| formula | space group | system | functional | remark | result |
|---|---|---|---|---|---|
| Dy20PtSe7O40F12 | R3m | F migration by the interstitial mechanism, charge: -1, path: the easiest | ML-r2SCAN on a learned potential's paths | - | migration barrier 0.84 eV |
| interface between Pt2Ga3 and Si(110) | - | - | ML-DFT-r2SCAN | - | specific interfacial energy 0.55 J/m2 |
| PbGeO3/AgSbO3 heterojunction on Ca0.5Pb0.5Zr0.5Ge0.5O3(001) | - | - | an ML model of a dielectric-dependent hybrid + SOC | this method failed a lab check | conduction-band edge of AgSbO3 above that of PbGeO3 -0.15 eV |
| NiSi2(111) (Fm-3m)/CuInSe2(110) (I-42d) interface | - | - | ML-r2SCAN+rVV10 | this method failed a lab check | W_sep 1.00 J/m2 |